# Surrogate-model predictions for materials that may not exist

[ML-r²SCAN] LaMg₂Y₂ (I4/mmm, no. 139): compression modulus = 37.9 GPa